Output of a DFT surrogate for possibly hypothetical materials (not first-principles results).

ML-r2SCAN+rVV10 predicts that melt-quenched amorphous Sr$_{21}$Hf$_6$Sb$_{27}$Se$_{46}$ (at.%) (remark: a learned potential made the glass) has a per-atom formation energy of -0.89 eV per atom.